Machine-learned estimates follow: all values approximate what the named method would give, and none is a calculation or measurement. Some random noise has been added.

The ML-predicted HSE06 data give the binding energy (energy released when two neutral defects form a neutral pair) for one Na atom in place of a host Ga atom paired with W occupying one Ga site at nearest-neighbour distance in zinc-blende GaP as 0.98 eV.
The sequential binding energy (energy with which the preformed neutral cluster holds one further neutral interstitial) that ML-predicted HSE06 assigns to an interstitial Cr atom attached to the Ga3V complex in germanium is 2.60 eV.
The ML-predicted r2SCAN prediction for the interfacial segregation energy of interstitial Ta at the junction of ZrNi3 and Ge(001) (remark: an idealized interface) is -2.3 eV.
System: Re on a host lattice site paired with the Sc_Si substitutional defect at nearest-neighbour distance in Si (Fd-3m); functional: ML-predicted HSE06; defect binding energy (pair and separate parts all uncharged, positive means bound): about 2.0 eV.
The table lists the ML-predicted r2SCAN segregation energy per atom (most stable interface position minus a position inside the semiconductor) for the Pd/Si(110) heterointerface hosting one Cr atom in an interstitial position (remark: an idealized interface) as -1.72 eV.
